Estimated by a model fitted to DFT

Q: What does estimated r²SCAN+rVV10 give for Li(110)/KCl(110) (rock salt structure) (remark: this method failed a lab check: a work of adhesion's change between two substrates)?
A: The work of separation is 0.43 J/m².

Task: estimate the estimated r²SCAN+rVV10 result for TiTc(100) (Pm-3m) on Mo2GaC(0001) (P63/mmc).
Answer: work of separation 5.67 J/m²

Task: estimate the estimated r²SCAN+rVV10 result for Ni2B(110) (I4/mcm) on LaMg(110) (Pm-3m).
Answer: work of separation 3.59 J/m²

Task: estimate the estimated r²SCAN+rVV10 result for P63mc CdSe(10-10) on Fm-3m PbS(111).
Answer: work of separation 0.57 J/m²

Task: estimate the estimated r²SCAN+rVV10 result for I4/mmm In(101) on Pm-3m NbIr3(100).
Answer: work of separation 3.75 J/m²

Task: estimate the estimated r²SCAN+rVV10 result for AgCuS(001) (Cmcm) on MgTe(10-10) (P63mc).
Answer: work of separation 0.83 J/m²

Q: What does estimated r²SCAN+rVV10 give for NiSb(10-11) (P63/mmc) on Ba2NF(10-14) (R-3m) (remark: this method failed a lab check: work of separation)?
A: The work of separation is 1.61 J/m².

Task: estimate the estimated r²SCAN+rVV10 result for Fm-3m PbSe(110) on Pn-3m Ag2O(100).
Answer: work of separation 1.17 J/m²

Q: What does estimated r²SCAN+rVV10 give for Ta2N(10-10) (P-31m) on RuO2(100) (P42/mnm)?
A: The work of separation is 4.2 J/m².

Task: estimate the estimated r²SCAN+rVV10 result for Nb5Se4(100) (I4/m) on GaF3(01-12) (R-3c) (remark: this method failed a lab check: work of separation).
Answer: work of separation 0.63 J/m²

Q: What does estimated r²SCAN+rVV10 give for Ta2N(10-10) (P-31m) on LiTa3O8(110) (C2/c) (remark: this method failed a lab check: work of separation)?
A: The work of separation is 1.7 J/m².

Task: estimate the estimated r²SCAN+rVV10 result for La(111) on TiSi(001) (FeB structure) (remark: this method has passed no lab check, and failed one on pairs that react).
Answer: work of separation 2.51 J/m²

Q: What does estimated r²SCAN+rVV10 give for P-6m2 ZrTe(10-11) on P4/mmm PdHg(101)?
A: The work of separation is 2.22 J/m².

Task: estimate the estimated r²SCAN+rVV10 result for Dy(0001) (P63/mmc) on ZrSiS(001) (P4/nmm).
Answer: work of separation 2.09 J/m²

Q: What does estimated r²SCAN+rVV10 give for Sb(01-15) (R-3m) on Au(111) (Fm-3m)?
A: The work of separation is 1.14 J/m².

Task: estimate the estimated r²SCAN+rVV10 result for LiPd(10-11) (P-6m2) on NbIr3(111) (Pm-3m).
Answer: work of separation 3.65 J/m²

Q: What does estimated r²SCAN+rVV10 give for NiAl(110) (Pm-3m) on Mo3B2(100) (P4/mbm)?
A: The work of separation is 3.73 J/m².

Task: estimate the estimated r²SCAN+rVV10 result for Fm-3m Rh2P(100) on Fm-3m LiF(100) (remark: this method failed a lab check: work of separation).
Answer: work of separation 1.1 J/m²

Task: estimate the estimated r²SCAN+rVV10 result for I4/mcm Co2B(211) on Fd-3m ZnAl2S4(100) (remark: this method failed a lab check: work of separation).
Answer: work of separation 1.66 J/m²

Task: estimate the estimated r²SCAN+rVV10 result for ZrSi2(021) (Cmcm) on P(010) (Cmce) (remark: this method failed a lab check: work of separation).
Answer: work of separation 0.67 J/m²

Task: estimate the estimated r²SCAN+rVV10 result for Fm-3m PtSn2(110) on F-43m CuCl(110) (remark: this method failed a lab check: work of separation).
Answer: work of separation 0.66 J/m²

Task: estimate the estimated r²SCAN+rVV10 result for CaSb2O6(10-12) (P-31m) on Ar(100) (Fm-3m).
Answer: work of separation 0.16 J/m²

Task: estimate the estimated r²SCAN+rVV10 result for I41md TaAs(101) on P63/mmc Ti2AlN(0001).
Answer: work of separation 4.11 J/m²

Q: What does estimated r²SCAN+rVV10 give for Ta2Ni(211) (I4/mcm) on MoSi2(001) (I4/mmm)?
A: The work of separation is 4.42 J/m².